Estimated by a model fitted to DFT

ML-HSE gives N on O's site next to a vacancy of O in monoclinic HfO2 [P21/c] a binding energy (positive if they attract) (N_O(-1) + v_O(-1) → N_O–v_O(-2)) of -0.17 eV. estimated HSE predicts that a nearest-neighbor Se_O–La_Al pair in α-Al2O3 [R-3c, No. 167] has a binding energy (positive if they attract) (La_Al(+1) + Se_O(+3) → La_Al–Se_O(+4)) of 1.12 eV.